Learned estimates of DFT results for possibly hypothetical materials (not first-principles results)

| Crystal | Symmetry | System | Functional | Remark | Result |
|---|---|---|---|---|---|
| triclinic BaIrNi | P1 | - | ML-r²SCAN | - | plasma energy ħω_p 2.02 eV |
| La4Mn2Se4N3O | P21212 | - | ML-r²SCAN | - | enthalpy of formation -1.88 eV atom⁻¹ |
| Ba4Ta2O9 (10-10)/InP (100) heterointerface | - | - | ML-r2SCAN+rVV10 with HSE06 band edges | - | ΔE_v (Ba4Ta2O9 relative to InP) -1.81 eV |
| trigonal Sc8MnCo3Au4C4 | P-3m1 | - | ML-r2SCAN, quasi-harmonic to first order | - | mean linear thermal expansion coefficient at room temperature from r2SCAN 10.2 ppm/°C |
| monoclinic C6H13NO3 | C2/c | - | ML-r2SCAN+rVV10 | - | hole eff. mass 8.4 m_0 |
| diamond (111)/HfGa2 interface | - | - | ML-r2SCAN with HSE06 band edges | this method failed a lab check | n-SBH 3.99 eV |
| monoclinic Se2Li2As3 | C2/m | - | ML-r²SCAN | - | predicted band gap 0.06 eV |
| Mn3RhSe6 | R-3 | - | ML-r²SCAN | - | plasma energy ħω_p 1.87 eV |
| K3Sb (10-11)/SnO2 (110) heterointerface, lattice match 2 | - | - | ML-r2SCAN+rVV10 with HSE06 band edges | - | ΔE_v (K3Sb relative to SnO2) 3.15 eV |
| Mg (10-11) deposited on AlTaO4 (010) | - | - | ML-r2SCAN+rVV10 | this method failed a lab check | work of interfacial separation 1.12 J/m^2 |
| non-crystalline P2O5/Al2O3-doped SiO2 (11.8 mol% P2O5 and 5.9 mol% Al2O3) | - | - | ML-r2SCAN with HSE06's shift | a learned potential made the glass; this method failed a lab check | predicted E_Tauc 7.61 eV |
| Sr3C3H2 | Cmcm | - | ML-r²SCAN | - | hole eff. mass 1.33 m_0 |
| Mg7Ge3P7S14N11 | P321 | - | ML-r2SCAN+rVV10 | - | elastic shear modulus 25.0 GPa |
| trigonal Ti2As | P-3m1 | - | ML-r²SCAN | - | elastic shear modulus 66 GPa |
| amorphous Cu81Ge10Ni9 oxide | - | - | ML-r²SCAN | a learned potential made the glass | ε_s 12.8 |
| orthorhombic RbPd2TaS4 | Ama2 | - | ML-HSE06 | - | predicted band gap 1.53 eV |
| C2/c Y2MoO6(100) on P-4m2 InGaP2(001) [zincblende (100)], fit 2 | - | - | ML-r2SCAN+rVV10 with HSE06 band edges | - | ΔE_v (Y2MoO6 relative to InGaP2) -2.37 eV |
| rhombohedral MgZr2TaO3N3 | R3 | - | ML-HSE06 | - | predicted band gap 3.79 eV |
| orthorhombic Ga2Zn3Sn6 | Cmcm | - | ML-HSEsol | - | predicted band gap 0.00 eV |
| monoclinic Cu3Ga3Te4Se2 | C2 | Ga-site Si (SiGa) | ML-HSE06 | further charges may be stable | (0/1+) level relative to the valence band maximum 1.25 eV |
| orthorhombic LuCoC2 | Amm2 | - | ML-r²SCAN | - | plasma energy ħω_p 2.60 eV |
| tetragonal TiOsO4 | I41/a | - | ML-r2SCAN+U | - | enthalpy of formation -2.12 eV atom⁻¹ |
| amorphous Al45Hf44Mo11 oxide | - | - | ML-r2SCAN with HSE06's shift | a learned potential made the glass; this method failed a lab check | predicted E_Tauc 4.03 eV |
| ZrSe2 monolayer contacted by PdTe2 | - | - | ML-r2SCAN+rVV10 with HSE06 band edges | this method failed a lab check | n-SBH 0.26 eV |